Estimates, from a fitted model

Columns: ML-estimated band gap E_g [electron-volts]; ML-estimated linear coefficient of thermal expansion [10⁻⁶ K⁻¹]; ML-estimated volume per atom V₀ [Å³]; ML-estimated bulk modulus K [GPa]; ML-estimated dielectric constant
Ba3Sc2(AsO4)4 = 4.65 9.8 14.81 72 11.6
Cu0.6615Ag0.0135Ga0.62Ge0.365S2 = 2.31 9.3 19.65 65 9.6
Al2TeSe2 = 2.85 8.7 28.0 28.4 7.8
R3m ScSeS = 1.42 12.2 21.4 62 14.8
Ba4Cu2SnI8O28 = 2.57 19.3 16.35 40.7 9.6
Ca2I5PS = 2.38 26.1 36.0 17.0 11.5
P21/c K0.05Cs0.95Ag2BiS3 = 1.65 20.6 26.6 24.5 21.1
Na3SrGe3MnN7 = 2.24 10.1 13.60 102 12.0